Learned estimates of DFT results.

According to ML-r²SCAN+rVV10, SeI (C2/m) has a vibrational free energy (200 K) of -25.0 meV/atom.
According to ML-r²SCAN, Zr2Rh3Pd3 (Pmmm) has an elastic constant (C13) of 166 GPa.
According to ML-r²SCAN, a neutral Nb vacancy in MnNb4 (I4/m) (Nb-rich) has a unrelaxed formation energy of 2.75 eV.
According to ML-r²SCAN, BaAuGa2Sn (Imm2) has a cohesive energy of 3.47 eV/atom.
At the ML-r²SCAN+U level, Ba3CrSb2O9 (P-3m1) shows a resistivity times mean free path of 75 ×10⁻¹⁶ Ω m².
According to ML-r²SCAN+rVV10 with HSE06 band edges, a Sn-on-Sb antisite defect in Ba2SnSb4S10 (P4_2/mbc) (remark: further charges may be stable) has a transition level below conduction band (+1/0) of 1.34 eV.
At the ML-r²SCAN+rVV10 level, the interface between Sr (111) and rock salt-type MgO (001) (remark: this method failed a lab check) shows a contact angle of 96 degrees.
At the ML-r²SCAN level, Ag2CeGaO4 (P-3m1) (absolute temperature 300 K) shows a median speed (heat carriers) of 2.72 km/s.